# A fitted model's guesses for possibly hypothetical materials (not simulated directly)

We ran ML-r2SCAN meta-GGA on Sr3Rh2Ga9 (space group Immm, orthorhombic) and found that its mean interband ε2 from 800 to 2500 nm is 36.3. We ran ML-r2SCAN meta-GGA on Hf2ZrFe8Si4Ni5 (space group Imm2, orthorhombic) and found that its mean interband ε2 from 800 to 2500 nm is 41.4. We ran ML-r2SCAN meta-GGA on Mg6AuZr (space group I4/mmm) and found that its mean interband ε2 from 800 to 2500 nm is 46.2. When CaLaPd2In4 (space group Amm2) is calculated with ML-r2SCAN meta-GGA, the mean interband ε2 from 800 to 2500 nm is 33.4. When Zr3Mg2Pt3 (space group P6_3/mcm, hexagonal) is calculated with ML-r2SCAN meta-GGA, the mean interband ε2 from 800 to 2500 nm is 41.1. When Mg4RhCu (space group I4/mcm, tetragonal) is calculated with ML-r2SCAN meta-GGA, the mean interband ε2 from 800 to 2500 nm is 38.4. When Sr4La6B5Ir10Pd20 (space group R3m, rhombohedral) is calculated with ML-r2SCAN meta-GGA, the mean interband ε2 from 800 to 2500 nm is 39.8. When Ca5Bi3O (space group I4/mcm, tetragonal) is calculated with ML-r2SCAN+rVV10, the mean interband ε2 from 800 to 2500 nm is 3.3. We ran ML-r2SCAN meta-GGA on Mn2InSi (space group P4/m, tetragonal) and found that its mean interband ε2 from 800 to 2500 nm is 35.1. When Ba8RhAg2 (space group C2/m, monoclinic) is calculated with ML-r2SCAN+rVV10, the mean interband ε2 from 800 to 2500 nm is 25.7. We ran ML-r2SCAN meta-GGA on Sc3Ag2Cu (space group P6mm, hexagonal) and found that its mean interband ε2 from 800 to 2500 nm is 27.2. When Ir2FeMg (space group I4/mmm, tetragonal) is calculated with ML-r2SCAN meta-GGA, the mean interband ε2 from 800 to 2500 nm is 25.4. When Nd2Zr12In3P3N7 (space group P-6m2, hexagonal) is calculated with ML-r2SCAN meta-GGA, the mean interband ε2 from 800 to 2500 nm is 36.2. When Cr3Ga2Ag3 (space group C2/m, monoclinic) is calculated with ML-r2SCAN meta-GGA, the mean interband ε2 from 800 to 2500 nm is 36.8. We ran ML-r2SCAN meta-GGA on PdAg6Si2 (space group Immm) and found that its mean interband ε2 from 800 to 2500 nm is 39.2. We ran ML-r2SCAN meta-GGA on Hf2AlPt (space group R-3m) and found that its mean interband ε2 from 800 to 2500 nm is 32.6.